Approximate values: calculated results with some random noise added.

The approximate r²SCAN with HSE06 band edges functional places the Schottky barrier height for electrons for Nb$_5$Sb$_4$ on SiGe(100) (remark: this method failed its lab check) at 0.67 eV.
[approximate r²SCAN with hybrid band edges] The conduction-band offset ΔE$_c$ (Be$_{0.6}$Zr$_{0.4}$O$_{1.4}$ relative to InP) for the a-Be$_{0.6}$Zr$_{0.4}$O$_{1.4}$–InP interface (remark: a learned potential made the glass; this method failed its lab check) is about 2.49 eV.
Within the approximate r²SCAN+rVV10 with HSE06 band edges approximation, the Schottky barrier height for electrons for the Td-MoTe$_2$/monolayer ZrS$_3$ contact (remark: this method failed a lab check: a barrier's change between two contacts, against spectra) takes the value about 0.21 eV.
The approximate r²SCAN with HSE06 band edges prediction for the Schottky barrier height for electrons of Al on GaP(110) (remark: this method failed a lab check: a barrier's change between two contacts on one III–V crystal; this method failed a lab check: a barrier's change between two nitrides or other such compounds on Si or Ge) is 1.6 eV.
Approximate r²SCAN with HSE06 band edges | ZrVSi on diamond(100) (remark: this method failed its lab check) | Schottky barrier height for electrons | about 3.82 eV
Based on approximate r²SCAN with hybrid band edges, the conduction-band offset ΔE$_c$ (Ti$_{0.8}$Y$_{0.2}$O$_{1.9}$ relative to GaN) for the a-Ti$_{0.8}$Y$_{0.2}$O$_{1.9}$–GaN interface (remark: a learned potential made the glass; this method failed a lab check: barrier for electrons) is estimated at about 0.2 eV.
In approximate r²SCAN with HSE06 band edges, the Schottky barrier height for electrons associated with Rh2Ge on ZnO(000-1) (remark: this method failed its lab check) is 0.2 eV.
For Fe$_2$B(101) (I4/mcm) on top of Ca$_2$GeO$_4$(100) (Pnma) (remark: this method failed a lab check: a barrier's change between two metals on one substrate), we find the approximate r²SCAN+rVV10 with HSE06 band edges Schottky barrier height for electrons to be about 2.12 eV.
Using approximate r²SCAN+rVV10 with HSE06 band edges, we find that the Schottky barrier height for electrons for Fm-3m Co2FeSi(110) on Fddd Sc2Te3(001) (remark: this method failed a lab check: a barrier's change between two metals on one substrate) is 0.3 eV.
At the approximate r²SCAN with HSE06 band edges level, the Schottky barrier height for electrons for ZrVSi on InAlAs$_2$(110) (remark: this method failed its lab check) is about 0.89 eV.
